Machine-learning estimates, not calculations

According to ML-estimated HSE06, Zn_int^0 in α-Al2O3 has a kinetic barrier to long-range diffusion of 1.3 eV.